Machine-learning estimates, not calculations

Calculations on the cubic MgAg(110)/cubic SrHg(100) interface with estimated r²SCAN+rVV10 yield a work of separation per unit area of 1.55 J/m2.
With estimated r²SCAN+rVV10, we obtain for the monoclinic Pd₇Se₂(001)/cubic ZnTe(100) interface (remark: this method failed a lab check: work of separation) a work of separation per unit area of 1.23 J/m2.
Calculations on P63/mmc CuScO2(10-10) on P63/mmc MoS2(0001) with estimated r²SCAN+rVV10 yield a work of separation per unit area of 0.37 J/m2.
Calculations on the tetragonal TiAl₃(112)/cubic VRh₃(110) interface with estimated r²SCAN+rVV10 yield a work of separation per unit area of 4.4 J/m2.
Calculations on the hexagonal Tl(10-10)/tetragonal Bi₂O₂Se(112) interface with estimated r²SCAN+rVV10 (remark: this method failed a lab check: work of separation) yield a work of separation per unit area of 0.81 J/m2.
With estimated r²SCAN+rVV10, we obtain for CoAl(110) on CaZrO3(001) (orthorhombic perovskite structure) (remark: this method failed a lab check: a work of adhesion's change between two substrates) an interface separation energy of 1.39 J/m2.
Calculations on the cubic YPd₃(110)/cubic FeNi₃(110) interface with estimated r²SCAN+rVV10 yield a work of separation per unit area of 3.41 J/m2.
With estimated r²SCAN+rVV10, we obtain for P-3m1 Zr5Te6(10-11) on I41/amd ThCl4(101) (remark: this method failed a lab check: work of separation) a work of separation per unit area of 0.35 J/m2.